Within an ML model of a dielectric-dependent hybrid+SOC, CaTiO3/YAlO3 on SrHfO3(001) (remark: this method failed a lab check) is found to have a band offset CBM(YAlO₃) − CBM(CaTiO₃) of 2.64 eV.
Within an ML model of a dielectric-dependent hybrid+SOC, the β-(AlₓGa₁₋ₓ)₂O₃ (x = 0.625)–β-(AlₓGa₁₋ₓ)₂O₃ (x = 0.75) heterointerface on a (010) β-Ga₂O₃ substrate (remark: this method failed a lab check) is found to have a band offset CBM(β-Al₁.₅Ga₀.₅O₃) − CBM(β-Al₁.₂₅Ga₀.₇₅O₃) of 0.18 eV.
Within an ML model of a dielectric-dependent hybrid+SOC, the β-AlGaO₃–β-(InₓGa₁₋ₓ)₂O₃ (x = 0.25) heterointerface on a (010) β-Ga₂O₃ substrate (remark: this method failed a lab check) is found to have a band offset CBM(β-In₀.₅Ga₁.₅O₃) − CBM(β-AlGaO₃) of -1.58 eV.
Ba0.5Pb0.5ZrO3/SrHf0.5Sn0.5O3 on BaSn0.25Ti0.75O3(001) was studied in an ML model of a dielectric-dependent hybrid+SOC (remark: this method failed a lab check), where its band offset CBM(SrHf₀.₅Sn₀.₅O₃) − CBM(Ba₀.₅Pb₀.₅ZrO₃) equals 1.55 eV.